Properties predicted by machine learning for known or invented materials:

compound & space group & method & estimated energy gap [eV] \\
\hline
RbSrYBr$_6$ & P-31c & ML-hybrid DFT (HSE06) & 5.79 \\
CoScO$_3$ & R-3 & ML-hybrid DFT (HSE06) & 4.15 \\
BaAg2HfS4 & I222 & ML-hybrid DFT (HSE06) & 1.72 \\
Gd$_2$YO$_3$ClF$_2$ & P4/nmm & ML-hybrid DFT (HSE06) & 5.75 \\
Cs$_6$F$_5$Cl & C2/m & ML-hybrid DFT (HSE06) & 6.91 \\
Cs6MgCd2Si3Se12 & P-4m2 & ML-hybrid DFT (HSE06) & 3.04 \\
HPa$_2$O$_5$F & P1 & ML-hybrid DFT (HSE06) & 4.59 \\
C$_{10}$H$_6$N$_2$O$_4$ & C2/c & ML-hybrid DFT (HSE06) & 3.07 \\
RaHfSe$_3$ & C2/m & ML-hybrid DFT (HSE06) & 1.13 \\
H4N2SO2 & P3 & ML-hybrid DFT (HSE06) & 6.81 \\
CaY$_4$MgPo$_8$ & P2/c & ML-hybrid DFT (HSE06) & 1.27 \\
Al$_4$HfSn$_2$GeO$_{14}$ & P1 & ML-hybrid DFT (HSE06) & 4.73 \\
C3N4 & P63/m & ML-DD-RSH-CAM with spin-orbit coupling & 6.11 \\
GeIn & Fdd2 & ML-hybrid DFT (HSE06) & 0.00 \\
Tl$_4$RhAsBr$_{12}$ & P4/mmm & ML-hybrid DFT (HSE06) & 1.22 \\
Mg$_2$CdV$_2$O$_8$ & Cmce & ML-hybrid DFT (HSE06) & 4.72 \\